Properties predicted by machine learning for real and hypothetical materials (not simulated directly):

HCoF3 (Pm-3m), at 300 K by ML-r2SCAN+U -> isochoric heat capacity 2.77 MJ/(m³ K)
CsPa(VO4)2 (P-3) by ML-r2SCAN shifted to the HSE06 gap -> onset of direct absorption at 10 per μm 4.91 eV
Pt4SiP8 (I41/a) by ML-r²SCAN -> Poisson ratio 0.276
SrCoCr2O8 (C2/m) by ML-r2SCAN+U -> predicted least direct gap 1.76 eV
CsCr3(SeO4)2(OH)6 (R-3m) by ML-r2SCAN+U -> vibrational free energy (1000 K) -102 meV/atom
CaC2TeO8 (Cmmm) by ML-r²SCAN -> distance to the next conduction band 0.63 eV
Na3Sm(BO3)2 (Pnma) by ML-r2SCAN shifted to the HSE06 gap -> onset of direct absorption at 1 per μm 6.29 eV
RhWO4 (I41md) by ML-r2SCAN+U -> predicted least direct gap 0.90 eV